These calculated values have been blurred a little, so none is exact

Calculations on the Ti-Ga pair (Ti_Hf–Ga_Hf) in HfZrO4 in Pc (ordered alloy) with approximate HSE06 yield a charge-state transition level (2-/3-) referenced to the VBM of 4.85 eV.

Calculations on Ca on Al's site next to S on N's site in wurtzite AlN in P63mc with approximate HSE06 yield a charge-state transition level (2+/1+) referenced to the VBM of 0.19 eV.

Calculations on the vacancy-F pair (Vac_O–F_O) in rhombohedral perovskite LaAlO3 with approximate HSE06 yield a charge-state transition level (2+/1+) referenced to the VBM of 3.89 eV.

Calculations on N on C's site next to O on C's site in 3C-SiC in F-43m with approximate HSE06 yield a charge-state transition level (3+/2+) referenced to the VBM of 1.93 eV.

Calculations on the H-Ag pair (H_i–Ag_Zn) in ZnO with approximate HSE06 yield a charge-state transition level (1+/0) referenced to the VBM of 0.26 eV.

Calculations on the H-vacancy pair (H_i–Vac_Al) in corundum (Al2O3) with approximate HSE06 yield a charge-state transition level (0/1-) referenced to the VBM of 1.71 eV.

Calculations on the vacancy-N pair (Vac_O–N_O) in quartz-type GeO2 with approximate HSE06 (remark: N_O–v_O(+2) has rearranged away from the named sites; a lower state of N_O–v_O(+2) may be missing; N_O–v_O(+1) has rearranged away from the named sites) yield a charge-state transition level (2+/1+) referenced to the VBM of 0.99 eV.

With approximate HSE06, we obtain for the Si-N pair (Si_Hf–N_O) in zircon-type HfSiO4 (remark: N_O–Si_Hf(+4) may not be converged) a charge-state transition level (4+/3+) referenced to the VBM of 0.6 eV.

With approximate HSE06, we obtain for the Mn-C pair (Mn_Ga–C_Ga) in GaN a charge-state transition level (2+/1+) referenced to the VBM of 1.09 eV.

Calculations on the N-Ge pair (N_O–Ge_Zr) in monoclinic ZrO2 in P2_1/c with approximate HSE06 yield a charge-state transition level (4+/3+) referenced to the VBM of 1.09 eV.

Calculations on the Y-N pair (Y_Hf–N_O) in monoclinic HfO2 with approximate HSE06 (remark: the host may rearrange around N_O–Y_Hf(+2); the host may rearrange around N_O–Y_Hf(+1)) yield a charge-state transition level (2+/1+) referenced to the VBM of 1.45 eV.

Calculations on the vacancy-Re pair (Vac_W–Re_W) in 2H-WSe2 with approximate HSE06 (remark: at or just beyond a band edge in HSE06) yield a charge-state transition level (1+/0) referenced to the VBM of 0.03 eV.

With approximate HSE06, we obtain for the Mg-Ga pair (Mg_Ti–Ga_Ti) in rutile (TiO2) (remark: sensitive to the host's soft mode; the host may rearrange around Ga_Ti–Mg_Ti(+2); Ga_Ti–Mg_Ti(0) may not be converged) a charge-state transition level (2+/0) referenced to the VBM of 0.22 eV.

With approximate HSE06, we obtain for the N-N pair (N_S–N_S) in molybdenite (MoS2) in P6_3/mmc (remark: N_S–N_S(-2) has its parts in two layers) a charge-state transition level (0/2-) referenced to the VBM of 0.22 eV.

Calculations on the Ti-Ga pair (Ti_Mg–Ga_Mg) in MgO with approximate HSE06 yield a charge-state transition level (1+/1-) referenced to the VBM of 5.36 eV.

With approximate HSE06, we obtain for the O-Ge pair (O_i–Ge_Y) in C-type Y2O3 (remark: Ge_Y–O_i(-1) is lower with its parts further apart) a charge-state transition level (1+/1-) referenced to the VBM of 2.3 eV.

Calculations on Zn on Ga's site next to a vacancy of Ga in InGaZnO4 in P2/m (an ordered alloy) with approximate HSE06 (remark: Zn_Ga–v_Ga(+1) can rearrange into a lower defect; the host may rearrange around Zn_Ga–v_Ga(+1); the host may rearrange around Zn_Ga–v_Ga(0)) yield a charge-state transition level (1+/0) referenced to the VBM of 0.17 eV.

With approximate HSE06, we obtain for the Nb-N pair (Nb_W–N_S) in 2H-WS2 a charge-state transition level (0/1-) referenced to the VBM of -0.26 eV.

Calculations on the Be-Be pair (Be_B–Be_B) in h-BN in P6_3/mmc with approximate HSE06 yield a charge-state transition level (0/1-) referenced to the VBM of 0.95 eV.

With approximate HSE06, we obtain for Sn on Si's site next to a vacancy of Si in diamond cubic Si in Fd-3m a charge-state transition level (1+/0) referenced to the VBM of -0.22 eV.

Calculations on Zn on Ga's site next to a vacancy of Ga in zinc-blende GaSb in F-43m with approximate HSE06 (remark: the host may rearrange around Zn_Ga–v_Ga(0)) yield a charge-state transition level (0/2-) referenced to the VBM of 0.21 eV.

With approximate HSE06, we obtain for the C-B pair (C_O–B_Si) in α-quartz SiO2 in P3_221 a charge-state transition level (1-/2-) referenced to the VBM of 6.86 eV.

Calculations on interstitial C in C in Fd-3m with approximate HSE06 yield a charge-state transition level (1+/0) referenced to the VBM of 1.61 eV.

Calculations on the N-Ga pair (N_Ge–Ga_Ge) in Ge with approximate HSE06 yield a charge-state transition level (1-/2-) referenced to the VBM of 0.43 eV.

Calculations on the Y-N pair (Y_La–N_O) in hexagonal La2O3 in P-3m1 with approximate HSE06 (remark: the host may rearrange around N_O–Y_La(+5); N_O–Y_La(+5) may not be converged; the host may rearrange around N_O–Y_La(+4)) yield a charge-state transition level (5+/4+) referenced to the VBM of 1.06 eV.

With approximate HSE06, we obtain for Ca on Ga's site next to a vacancy of Ga in beta-Ga2O3 in C2/m (remark: Ca_Ga–v_Ga(-3) may not be converged; Ca_Ga–v_Ga can rearrange into a lower defect) a charge-state transition level (1-/3-) referenced to the VBM of 2.78 eV.